Estimates for ideal, clean interfaces

We ran ML-estimated r2SCAN+rVV10 on the hexagonal ScB$_{2}$(0001)/cubic BP(111)B interface (remark: this method failed a lab check: work of separation) and found that its separation work is 3.72 J/m2.

We ran ML-estimated r2SCAN+rVV10 on the orthorhombic TiSi(110)/hexagonal TaB$_{2}$(10$\bar{1}$2) interface and found that its separation work is 3.06 J/m2.

We ran ML-estimated r2SCAN+rVV10 on the cubic VTc(110)/rhombohedral Y$_{2}$C(0001) interface and found that its separation work is 3.13 J/m2.

When the orthorhombic Sr$_{2}$Nb$_{2}$O$_{7}$(010)/rhombohedral BiFeO$_{3}$(11$\bar{2}$0) interface is calculated with ML-estimated r2SCAN+rVV10, the separation work is 1.23 J/m2.

When the cubic YPd$_{3}$(111)/tetragonal Ta$_{5}$Ge$_{3}$(101) interface is calculated with ML-estimated r2SCAN+rVV10, the separation work is 3.33 J/m2.

We ran ML-estimated r2SCAN+rVV10 on the hexagonal Hf$_{2}$S(10$\bar{1}$2)/hexagonal CuS(0001) interface and found that its separation work is 3.58 J/m2.

When P4/nmm BiOBr(001) on P41212 MgAs4(101) is calculated with ML-estimated r2SCAN+rVV10, the separation work is 0.32 J/m2.

We ran ML-estimated r2SCAN+rVV10 on Mo-terminated MoB$_{2}$(0001) (rhombohedral MoB$_{2}$ structure) covered by Zn(0001) (remark: this method has passed no lab check, and failed one on pairs that react) and found that its ideal work of separation (W$_{sep}$) is 3.31 J/m2.

We ran ML-estimated r2SCAN+rVV10 on Cmcm TiSi2(021) on P42/mnm V8N(100) and found that its separation work is 4.58 J/m2.

We ran ML-estimated r2SCAN+rVV10 on F-43m BP(110) on C2/m As2Te3(001) and found that its separation work is 0.66 J/m2.

When the cubic ZrIr$_{3}$(111)/tetragonal MnPd(001) interface is calculated with ML-estimated r2SCAN+rVV10, the separation work is 4.31 J/m2.

We ran ML-estimated r2SCAN+rVV10 on LiF(001) (rock salt structure) covered by TiAl(101) (remark: this method failed a lab check: a work of adhesion's change between two substrates) and found that its ideal work of separation (W$_{sep}$) is 0.36 J/m2.

We ran ML-estimated r2SCAN+rVV10 on the hexagonal AlB$_{2}$(10$\bar{1}$2)/cubic ScSe(100) interface and found that its separation work is 1.9 J/m2.

We ran ML-estimated r2SCAN+rVV10 on the cubic YRh$_{2}$(110)/cubic YH$_{2}$(110) interface and found that its separation work is 2.82 J/m2.

We ran ML-estimated r2SCAN+rVV10 on the cubic BaNbO$_{3}$(100)/orthorhombic SrZrO$_{3}$(101) interface (remark: this method failed a lab check: work of separation) and found that its separation work is 2.89 J/m2.

We ran ML-estimated r2SCAN+rVV10 on the hexagonal Os(0001)/hexagonal ScTe(10$\bar{1}$0) interface and found that its separation work is 1.74 J/m2.

When TaN(10$\bar{1}$0) (tungsten carbide structure) covered by NiAl(110) is calculated with ML-estimated r2SCAN+rVV10 (remark: this method has passed no lab check, and failed one on pairs that react), the ideal work of separation (W$_{sep}$) is 1.82 J/m2.

We ran ML-estimated r2SCAN+rVV10 on Pm-3m TbMg(110) on R-3m Sr3V2O8(01-12) (remark: this method failed a lab check: work of separation) and found that its separation work is 1.37 J/m2.

When the cubic HfMo$_{2}$(111)/rhombohedral NaScO$_{2}$(0001) interface is calculated with ML-estimated r2SCAN+rVV10 (remark: this method failed a lab check: work of separation), the separation work is 1.62 J/m2.

When the hexagonal PtSb(10$\bar{1}$1)/cubic ThTe(110) interface is calculated with ML-estimated r2SCAN+rVV10, the separation work is 2.43 J/m2.

We ran ML-estimated r2SCAN+rVV10 on the monoclinic HfO$_{2}$(111)/monoclinic InNbO$_{4}$(11$\bar{1}$) interface and found that its separation work is 2.63 J/m2.

When the TiO$_{2}$(110) (P4$_{2}$/mnm)/cubic ScAuSn(110) interface is calculated with ML-estimated r2SCAN+rVV10, the separation work is 1.73 J/m2.

When the cubic VH$_{2}$(110)/cubic Ni$_{3}$Ge(110) interface is calculated with ML-estimated r2SCAN+rVV10, the separation work is 3.6 J/m2.

We ran ML-estimated r2SCAN+rVV10 on the hexagonal Os(10$\bar{1}$1)/hexagonal Dy(10$\bar{1}$1) interface and found that its separation work is 4.31 J/m2.